Estimates from a network trained on simulations for real and hypothetical materials

[ML-HSE06] ordered In0.875Al0.125As (space group F-43m), Fe on the In site (remark: further charges may be stable): (-1/0) thermodynamic transition level above the valence band edge = 0.4 eV
[ML-r2SCAN] ordered Hg0.25Zn0.75Te (101) surface (space group Pmn21): r²SCAN adsorption energy of H = 1.3 eV